Rough figures, taken from calculations and perturbed at random.

For a system consisting of a Te–B defect pair (Te(As)–B(Ga)) in gallium monoarsenide (GaAs), the approximate HSE06 hybrid DFT complex binding energy for neutral defects (isolated defects minus complex) is about -0.16 eV.
The (0/-) thermodynamic transition level above the valence band edge for F on O's site next to Ti on Mg's site in MgO (Fm-3m) (remark: at or just beyond a band edge in HSE06), according to approximate HSE06 hybrid DFT, is about 6.54 eV.
For a system consisting of a H–Ag defect pair (H(i)–Ag(Zn)) in zinc monoxide (ZnO), the approximate HSE06 hybrid DFT complex binding energy for E_F at the VBM (isolated defects minus complex) is 0.4 eV.
The approximate HSE06 hybrid DFT prediction for the metastable (-/2-) thermodynamic transition level below the conduction band edge of S on N's site next to interstitial N in wurtzite AlN (P63mc) (remark: the host may rearrange around S_N–N_i(-2)) is about 1.9 eV.
The entry for a F–N defect pair (F(i)–N(Ge)) in germanium (Ge) records the approximate HSE06 hybrid DFT complex binding energy for neutral defects (isolated defects minus complex) as about 1.9 eV.
For a vertical Mg(OH)2/SnS2 heterostructure of monolayers (remark: unreliable, as it has next to no gap; this method failed a lab check: barrier for holes), we find the approximate r2SCAN+rVV10 with HSE06 band edges valence band step from Mg(OH)2 to SnS2 to be -1.54 eV.
For substitutional Se on the P site at the In0.5Al0.5P/In0.5Ga0.5P(001) interface (1.55×10¹⁴ per cm²), the ΔE_seg (In0.5Al0.5P bulk → interface) at the approximate r2SCAN meta-GGA level of theory is -0.1 eV.
For reference, the approximate r2SCAN meta-GGA migration barrier for 3D diffusion for Cr hopping between interstitial positions in zincblende zinc monosulfide (1+ charge state, unpaired electrons: 5) is 0.77 eV.
Result for a H–P defect pair (H(i)–P(C)) in 4H-carborundum (#186), approximate HSE06 hybrid DFT level, complex binding energy for neutral defects (isolated defects minus complex): about 3.0 eV.
With approximate r2SCAN (VASP, relaxed), the segregation energy E_seg from the bulk for sample 1 of the Ge/amorphous Ni0.50Ge0.50 junction with C in place of Ge at site 1 of the film (neighbour shell of 4 Ge) is about 0.2 eV.
Note that the approximate HSE06 hybrid DFT energy of partitioning from GaAs into Al0.5Ga0.5As for the Zn-on-Al or Zn-on-Ga substitutional defect at the interface of Al0.5Ga0.5As on (001) GaAs (1.56×10¹⁴ per cm²) is about 0.20 eV.
Note that the approximate PBE0 complex binding energy for Ga(Al)^2- + Zn(Al)^- ⇌ (Ga(Al)-Zn(Al))^3- (isolated defects minus complex) for Ga on Al's site next to Zn on Al's site in alpha-Al2O3 (R-3c) (remark: some electrons of Ga_Al–Zn_Al(-3) may be the host's own; some electrons of Ga_Al(-2) may be the host's own) is -0.7 eV.
For a system consisting of C on O's site next to Ta on Zr's site in monoclinic ZrO2 (P21/c) (remark: the host may rearrange around C_O–Ta_Zr(+7); C_O–Ta_Zr(+7) may not be converged), the approximate HSE06 hybrid DFT metastable (7+/6+) thermodynamic transition level below the conduction band edge is 2.2 eV.
The value we adopt for the approximate HSE06 hybrid DFT energy of partitioning from In0.5Ga0.5As into In0.5Al0.5As of an interstitial chlorine atom at the interface of In0.5Al0.5As grown on (001)-oriented In0.5Ga0.5As (1.44×10¹⁴ per cm²) is -0.1 eV.
